Zr3Si2 on H-terminated diamond(111) by ML-r2SCAN with HSE06 band edges (remark: this method failed a lab check) -> electron injection barrier 4.51 eV
LiCa2(SO4)2(OH) (P-1) by ML-PBEsol -> compression modulus 56 GPa
Cs2As6Te (P1) by ML-HSE06 -> estimated bandgap energy 1.82 eV
Bi2Te3O12 (C2/c) by ML-r2SCAN -> electronic dielectric constant 4.52
Ba2TbFe2AlO7 (Ima2) by ML-r2SCAN -> hole effective mass mh* 5.2 mₑ
CuGaS2 (I-42d), Cu migration by the interstitial mechanism, charge: 1, path: the easiest by ML-HSE06 on a learned potential's paths -> migration energy barrier 0.07 eV
YSc6TiTe9 (Pm-3n) by ML-r2SCAN+rVV10 (remark: without LO-TO splitting) -> highest Γ-point phonon frequency 230 cm⁻¹
LuScCCl2 (P3m1), (01-11) surface by ML-r2SCAN+rVV10 -> surface formation energy 0.63 J/m²
Sr2SiF8 (Immm) by ML-r2SCAN -> estimated bandgap energy 7.60 eV
α-FeSi2/GaSb (110) interface by ML-r2SCAN with HSE06 band edges (remark: this method failed a lab check) -> electron injection barrier 0.34 eV
W2NCl9 (P2_1/c), interstitial hydrogen by an ML model of the study of a defect (r2SCAN+rVV10, against HSE06's band edges) (remark: further charges may be stable) -> energy of formation of the defect with the Fermi energy at the gap centre, in the growth limit that favours it -0.01 eV
Ba6RuSn2 (Fm-3m), barium–ruthenium anti-site defect pair, charge: 0 by ML-r2SCAN -> antisite pair formation energy (nearby sites) 3.08 eV
Na2PuSbSe4 (P2/m) by ML-r2SCAN -> hole effective mass mh* 1.35 mₑ
AlP3O9 (P2_1/m), (100) surface by ML-r2SCAN -> E_vac − E_VBM 8.16 eV
LiLa2US6 (P21/c), (001) surface by ML-r2SCAN -> E_vac − E_VBM 4.88 eV
Fd-3m Ge (111)/I-42d CuInSe2 (101) interface by ML-r2SCAN+rVV10 with HSE06 band edges -> hole barrier from Ge into CuInSe2 0.69 eV
Ga3BiO6 (Pm) by ML-HSE06 -> estimated bandgap energy 4.12 eV
Y7In2Te2 (Imm2) by ML-r2SCAN -> rigidity modulus 32.5 GPa
melt-quenched amorphous Ge45S44Zn11 by ML-r2SCAN+rVV10 (remark: a learned potential made the glass) -> Young's modulus (Y) 46.9 GPa
SiC (R-3), silicon-on-carbon antisite by ML-r2SCAN with HSE06 band edges (remark: further charges may be stable) -> E(+1/0) - E_VBM 0.61 eV
RbSnBr2F (P21/m) by ML-G0W0 with spin-orbit coupling -> estimated bandgap energy 4.72 eV
RbCl2 (I4/mmm) by ML-r2SCAN+rVV10 -> electron band mass 2.11 mₑ
a-SiO2/TiNb interface by ML-r2SCAN (remark: a learned potential made the glass) -> unrelaxed work of separation 3.05 J/m²
KCuNpS3 (Cmcm), indium substituting for neptunium by ML-r2SCAN+rVV10 with HSE06 band edges (remark: further charges may be stable) -> E(+1/0) - E_VBM 0.50 eV